# ML estimates for materials that may not exist

When rhombohedral Cr3Ga2O12 (R-3) is calculated with ML-r²SCAN, the formation energy per atom is -1.81 eV per atom.
When Ti2Ta3Cr2 (C2/m) is calculated with ML-r²SCAN, the formation energy per atom is 0.09 eV per atom.